Machine-learning estimates, not calculations

- PtSi(011)/RbLuO2(0001): surrogate r2SCAN+rVV10 (remark: this method failed a lab check: work of separation) work of separation W_sep 0.65 J/m²
- PdHg(110)/Ir3Si4(100): surrogate r2SCAN+rVV10 work of separation W_sep 2.24 J/m²
- FeB(001)/Sr(0001): surrogate r2SCAN+rVV10 work of separation W_sep 1.86 J/m²
- RbI(100)/CuCl(110): surrogate r2SCAN+rVV10 work of separation W_sep 0.19 J/m²
- Pm-3m LuMg(100) on P6/mmm ScB2(11-20): surrogate r2SCAN+rVV10 work of separation W_sep 3.41 J/m²
- P63/mmc Ta2AlC(0001) on R-3m RbLaSe2(11-20): surrogate r2SCAN+rVV10 (remark: this method failed a lab check: work of separation) work of separation W_sep 1.5 J/m²
- CuAlSe2(110)/LaFeO3(100): surrogate r2SCAN+rVV10 work of separation W_sep 1.63 J/m²
- In(101)/MoB2(10-11): surrogate r2SCAN+rVV10 work of separation W_sep 2.63 J/m²
- AuSn(10-10)/SrWO4(101): surrogate r2SCAN+rVV10 (remark: this method failed a lab check: work of separation) work of separation W_sep 0.48 J/m²
- ScS(100)/Sr3V2O8(01-12): surrogate r2SCAN+rVV10 (remark: this method failed a lab check: work of separation) work of separation W_sep 1.05 J/m²
- Zr5Te4(110)/ZrC(100): surrogate r2SCAN+rVV10 work of separation W_sep 1.21 J/m²
- PmPo(100)/MgSe2(100): surrogate r2SCAN+rVV10 (remark: this method failed a lab check: work of separation) work of separation W_sep 1.06 J/m²
- Si(110)/K3AuO(110): surrogate r2SCAN+rVV10 work of separation W_sep 0.83 J/m²
- Sm(0001)/Hf3AlN(021): surrogate r2SCAN+rVV10 work of separation W_sep 2.88 J/m²
- ThN(111)/ThGe(100): surrogate r2SCAN+rVV10 work of separation W_sep 2.35 J/m²
- P213 RhSi(100) on P-6m2 NbN(10-10): surrogate r2SCAN+rVV10 work of separation W_sep 1.97 J/m²
- Hf3Te2(001)/KLaO2(0001): surrogate r2SCAN+rVV10 (remark: this method failed a lab check: work of separation) work of separation W_sep 0.22 J/m²
- IrO2(110)/MgB4(101): surrogate r2SCAN+rVV10 (remark: this method failed a lab check: work of separation) work of separation W_sep 3.37 J/m²
- Sr3SnO(110)/GaSb(110): surrogate r2SCAN+rVV10 (remark: this method failed a lab check: work of separation) work of separation W_sep 0.94 J/m²
- interface between Pb(001) and scheelite-structured CaMoO4(112): surrogate r2SCAN+rVV10 (remark: this method failed a lab check: a work of adhesion's change between two substrates) work of separation W_sep 0.37 J/m²
- In(110)/LaPt2(110): surrogate r2SCAN+rVV10 work of separation W_sep 2.24 J/m²
- PaIr3(111)/fcc Co(100): surrogate r2SCAN+rVV10 work of separation W_sep 4.48 J/m²
- MgAg(110)/SnO2(100): surrogate r2SCAN+rVV10 (remark: this method failed a lab check: work of separation) work of separation W_sep 2.22 J/m²
- Nb4AlC3(0001)/In(110): surrogate r2SCAN+rVV10 work of separation W_sep 2.91 J/m²
- Be(0001)/BaSnO3(100): surrogate r2SCAN+rVV10 (remark: this method failed a lab check: work of separation) work of separation W_sep 1.95 J/m²
- Cu3Al(100)/Ti3AlC(111): surrogate r2SCAN+rVV10 work of separation W_sep 3.57 J/m²
- Sr3BiN(110)/ZnSnSb2(110): surrogate r2SCAN+rVV10 work of separation W_sep 0.89 J/m²
- Bi2Se3(0001)/Y2O3(110): surrogate r2SCAN+rVV10 work of separation W_sep 0.45 J/m²
- Pd3S(001)/LaMg2(100): surrogate r2SCAN+rVV10 work of separation W_sep 3.51 J/m²
- TaN(10-10) (P-6m2)/YAlO3(100): surrogate r2SCAN+rVV10 (remark: this method failed a lab check: work of separation) work of separation W_sep 1.39 J/m²
- Cu(110)/cubic ZnS(111)A: surrogate r2SCAN+rVV10 (remark: this method failed a lab check: work of separation) work of separation W_sep 1.39 J/m²
- LaMg(110)/ZnAs(010): surrogate r2SCAN+rVV10 (remark: this method failed a lab check: work of separation) work of separation W_sep 2 J/m²